Machine-learning estimates, not calculations

* sinoite (Si2N2O), substitutional La on the Si sublattice beside Al in place of one Si atom: ML-HSE06 (remark: shallow levels aren't counted) -1/-2 thermodynamic level (from VBM) 2.62 eV